# Values estimated by a neural network for possibly hypothetical materials

We ran ML-r²SCAN+rVV10 with HSE06 band edges on the Ba(110)/CaO(001) interface and found that its n-type SBH is 1.36 eV.

When cubic Pb(110) deposited on cubic TiC(100) is calculated with ML-r²SCAN+rVV10 (remark: this method failed a lab check), the W_sep is 1.15 J/m2.

We ran ML-r²SCAN+rVV10 on bilayer FeCoTe4 (remark: this method failed a lab check) and found that its work of separation W_sep is 0.566 J/m2.

We ran ML-DFT (r2SCAN) on the (001) surface of SiC3 (P42/nmc) and found that its valence band maximum below the vacuum level is 5.42 eV.

When non-crystalline iron-molybdenum-zirconium-tungsten (42 at.% Fe, 39 at.% Mo, 12 at.% Zr and 7 at.% W) is calculated with ML-DFT (r2SCAN) (remark: a learned potential made the glass), the formation energy per atom is 0.26 eV/atom.

When MoFe2B (No. 63) is calculated with ML-DFT (r2SCAN), the average linear thermal expansion coefficient at 300 K is 7.4 ppm/°C.

When silicon-antimony-selenium glass (14 at.% Si, 13 at.% Sb and 73 at.% Se) is calculated with ML-hybrid DFT (HSE06) (remark: a learned potential made the glass), the estimated band gap Eg excluding band-tail states is 2.11 eV.

When a N(O) center in lead fluoride sulfate (No. 15) is calculated with ML-r²SCAN with HSE06 band edges (remark: further charges may be stable), the (0/-) defect level above the top of the valence band is 1.35 eV.